Machine-learning estimates, not calculations

Within ML-estimated HSE06, a complex of Be replacing a Hf atom and a Ti atom occupying a Hf site in HfO2 in Pca21 is found to have an energy lowering upon pairing, Be_Hf(0) + Ti_Hf(0) → Be_Hf–Ti_Hf(0) of 0.55 eV.